Within ML-r²SCAN+rVV10, a neutral Te vacancy in BiAuTe (P-31m) (Te-rich) is found to have a defect formation energy of 1.37 eV.

Neutral Va_C in monoclinic C18H12CoN2S2 (P2_1/c) (at the C-rich extreme) was studied in ML-r²SCAN+rVV10, where its defect formation energy equals 0.28 eV.

Within ML-r²SCAN+rVV10, a neutral In vacancy in CuInTe2 (I-42d) (In-rich) is found to have a defect formation energy of 1.93 eV.

Neutral Va_Rh in hexagonal BaRh (P6_3/mmc) (at the Rh-rich extreme) was studied in ML-PBEsol, where its defect formation energy equals 0.83 eV.

Within ML-r²SCAN+rVV10, neutral Va_Se in orthorhombic Sc3Se (Cmcm) (at the Se-rich extreme) is found to have a defect formation energy of 4.66 eV.

Neutral Va_V in monoclinic GdV3O6 (C2/m) (at the V-rich extreme) was studied in ML-r2SCAN, where its defect formation energy equals 3.63 eV.

Neutral Va_Ir in orthorhombic Y2Ir3Si5 (Ibam) (at the Ir-rich extreme) was studied in ML-r2SCAN, where its defect formation energy equals 2.76 eV.

Neutral Va_Ga in tetragonal V3GaC (I4/mcm) (at the Ga-rich extreme) was studied in ML-r2SCAN, where its defect formation energy equals 3.14 eV.

Neutral Va_Sc in rhombohedral Sc3Pt4In (R-3m) (at the Sc-rich extreme) was studied in ML-r2SCAN, where its defect formation energy equals 2.93 eV.

Within ML-r²SCAN+rVV10, a neutral Cl vacancy in KMgIrCl6 (P-31c) (Cl-rich) is found to have a defect formation energy of 2.99 eV.

Within ML-r²SCAN+rVV10, neutral Va_B in monoclinic CsSi3BP4 (C2/m) (at the B-rich extreme) is found to have a defect formation energy of 2.73 eV.

Neutral Va_Gd in orthorhombic Gd2GaS (Cmcm) (at the Gd-rich extreme) was studied in ML-r²SCAN+rVV10, where its defect formation energy equals 2.64 eV.

Within ML-r2SCAN, neutral Va_O in hexagonal BaPtO3 (P6_3cm) (at the O-rich extreme) is found to have a defect formation energy of 2.28 eV.

Within ML-r²SCAN+rVV10, neutral Va_Ag in monoclinic Li2AgVTeS3 (Cc) (at the Ag-rich extreme) is found to have a defect formation energy of 1.08 eV.

Neutral Va_Se in tetragonal Sc5AuSe4 (I4/m) (at the Se-rich extreme) was studied in ML-r2SCAN, where its defect formation energy equals 4.54 eV.

Within ML-r2SCAN, neutral Va_O in monoclinic Dy2MnVO6 (P2_1/c) (at the O-rich extreme) is found to have a defect formation energy of 5.33 eV.

Neutral Va_O in triclinic Tl2Si2O7 (P1) (at the O-rich extreme) was studied in ML-r2SCAN, where its defect formation energy equals 1.88 eV.

Within ML-r2SCAN, neutral Va_N in hexagonal Sc3BeV3N4 (P6_3/mmc) (at the N-rich extreme) is found to have a defect formation energy of 3.93 eV.

Within ML-r2SCAN, neutral Va_O in triclinic LiH2C5O4 (P-1) (at the O-rich extreme) is found to have a defect formation energy of 3.01 eV.

Neutral Va_Nb in cubic Nb3Hf (Pm-3n) (at the Nb-rich extreme) was studied in ML-r2SCAN, where its defect formation energy equals 2.41 eV.

Neutral Va_Zn in Zn2SiO4-II (at the Zn-rich extreme) was studied in ML-r2SCAN, where its defect formation energy equals 7.31 eV.

Neutral Va_O in monoclinic Mn2V2O7 (P2_1/c) (at the O-rich extreme) was studied in ML-r2SCAN, where its defect formation energy equals 4.17 eV.

Neutral Va_S in tetragonal CuBe2BS4 (P-42m) (at the S-rich extreme) was studied in ML-r²SCAN+D4, where its defect formation energy equals 3.71 eV.

Within ML-r2SCAN, a neutral Al vacancy in Ca2Al12Ni5Pt (P-1) (Al-rich) is found to have a defect formation energy of 2.24 eV.

Within ML-r2SCAN, neutral Va_Zn in orthorhombic Sr6Ag5Zn (Cmmm) (at the Zn-rich extreme) is found to have a defect formation energy of 0.40 eV.

Neutral Va_Li in cubic LiZn2Sb (Fm-3m) (at the Li-rich extreme) was studied in ML-r2SCAN, where its defect formation energy equals 0.32 eV.

Within ML-r2SCAN, neutral Va_Mg in monoclinic Mg2Co2Sn2Pd9 (C2/m) (at the Mg-rich extreme) is found to have a defect formation energy of 2.38 eV.

Neutral Va_Al in cubic AlPdS (P2_13) (at the Al-rich extreme) was studied in ML-r2SCAN, where its defect formation energy equals 1.95 eV.

Within ML-r²SCAN+rVV10, a neutral Se vacancy in AgCu2GaSe4 (Pmn21) (Se-rich) is found to have a defect formation energy of 1.22 eV.

Neutral Va_Y in rhombohedral Y2CoRu3 (R-3m) (at the Y-rich extreme) was studied in ML-r2SCAN, where its defect formation energy equals 3.29 eV.

Within ML-r2SCAN, neutral Va_Si in tetragonal ThRh2Si2 (I4/mmm) (at the Si-rich extreme) is found to have a defect formation energy of 2.87 eV.

Within ML-r2SCAN, neutral Va_Fe in rhombohedral Fe2Rh3 (R-3m) (at the Fe-rich extreme) is found to have a defect formation energy of 1.85 eV.